# Predictions of a model fitted to DFT

Calculations on a Nb (110) contact to monolayer Bi2Te3 with ML-r2SCAN+rVV10 with HSE06 band edges (remark: this method failed a lab check) yield an electron barrier of -0.62 eV. Calculations on AgSr deposited on a-ZrO2, with 4.5 interfacial O atoms per nm² with ML-r²SCAN (remark: a learned potential made the glass) yield a unrelaxed work of separation of 3.04 J/m². Calculations on Sr6UPaSe6O6 (P21/c) with ML-r²SCAN (remark: without LO-TO splitting) yield a top optical phonon of 672 cm⁻¹. Calculations on a neutral missing Zn atom in ZnGa2O4 (Fd-3m) (Zn-rich) with ML-r²SCAN yield a defect formation energy of 7.34 eV. With ML-r²SCAN, we obtain for LaYTiRuN2O4 (Imm2) an energy of formation of -2.46 eV per atom. With ML-r2SCAN+rVV10, we obtain for SrSiO3 (10-1) on Rh2S3 (010) (remark: this method failed a lab check) a work of separation of 0.76 J/m². Calculations on SiO2/HfO2 (amorphous, oxide dipole layer with Yb/U = 75/25) with ML-r²SCAN (remark: a learned potential made the glass; this method failed a lab check; the HfO2 is largely crystalline) yield a threshold shift of -0.146 V. With ML-HSE06 with spin–orbit coupling, we obtain for the GaSb/AlAsSb (Sb content 62.5%) heterojunction on In0.625Al0.375As(001) (remark: this method failed a lab check) a hole barrier from the first layer into the second of 0.78 eV. With ML-r²SCAN, we obtain for SiO2/HfO2 (amorphous, oxide dipole layer with La/Yb = 75/25) (remark: a learned potential made the glass; this method failed a lab check; the HfO2 is largely crystalline) a threshold shift of -0.557 V. Calculations on F at the Se position in ZrSe3 (P2_1/m) with ML-HSE (remark: further charges may be stable) yield a transition level above valence band (0/-1) of 1.03 eV. Calculations on an Au (111) contact on Ca2Ta2O7 (110) with ML-r2SCAN+rVV10 with HSE06 band edges (remark: this method failed a lab check) yield an electron barrier of 2.21 eV. Calculations on crystalline MoMnC2 on amorphous HfO2 with ML-r²SCAN (remark: a learned potential made the glass) yield a unrelaxed work of separation of 1.30 J/m². With ML-r2SCAN+rVV10, we obtain for Sr2ScCd4B3S12 (P2_1/c) a bulk modulus of 51.5 GPa. Calculations on BiZnO2F (P4mm) with ML-r2SCAN+D4 yield a bulk modulus of 73 GPa. Calculations on the (1 1 2) surface plane of SrAg2Sn2 (I4/mmm) with ML-r²SCAN yield a surface energy of 0.66 J/m². With ML-GGA-PBEsol, we obtain for V8Ga2P (C2/m) a bulk modulus of 187 GPa. Calculations on interstitial H in Cu2SiO3 (P2_12_12_1) with ML-HSE (remark: further charges may be stable) yield a transition level above valence band (0/-1) of 1.54 eV. With ML-r2SCAN+rVV10 with HSE06 band edges, we obtain for Fe at the Al position in AlSiTe3 (P-31m) (remark: further charges may be stable) a transition level above valence band (+1/0) of 0.10 eV. With ML-r2SCAN+rVV10 with HSE06 band edges, we obtain for Dy at the Hg position in ordered Hg0.5Zn0.5Te (Pmn2_1) (in the growth that favours it most) (remark: further charges may be stable) a formation energy with Fermi level in mid gap of 1.25 eV. With ML-r2SCAN with hybrid band edges, we obtain for the interface between a-Al0.9Sc0.1O0.91N0.39 and GaN (remark: a learned potential made the glass; this method failed a lab check) an electron barrier of 1.93 eV. With ML-r2SCAN+D3, we obtain for a-Te-In-As (14 at.% In and 12 at.% As, balance Te) (remark: a learned potential made the glass) an estimated gap without tail states of 0.95 eV. With ML-r²SCAN, we obtain for the (221) surface of Al5V3 (Cmmm) a work function of 4.47 eV. With ML-r²SCAN, we obtain for CoCr3Se6 (P-3m1) a plasma frequency of 1.72 eV. Calculations on the (0 1 1) surface plane of Ni2W2O9 (P2) with ML-r2SCAN+U yield an ionization potential of 7.73 eV.